Output of a DFT surrogate for real and hypothetical materials.

Within ML-r2SCAN+rVV10 with HSE06 band edges, the NbSe2/monolayer BiOI contact (remark: this method failed a lab check) is found to have an n-type Schottky barrier height of 0.9 eV.